At the ML-r2SCAN with HSE06 band edges level, FeNi on H-terminated diamond(110) (remark: this method failed a lab check) shows an n-type Schottky barrier height of 4.91 eV.
According to ML-r2SCAN with HSE06 band edges, Pt2Si on c-BN(001) (remark: this method failed a lab check) has an n-type Schottky barrier height of 3.29 eV.
At the ML-r2SCAN with HSE06 band edges level, the interface between LaPt5 and diamond(111) (remark: this method failed a lab check) shows an n-type Schottky barrier height of 4.15 eV.
At the ML-r2SCAN with HSE06 band edges level, the interface between ScSb and CdS(10-10) (remark: this method failed a lab check) shows an n-type Schottky barrier height of 0.02 eV.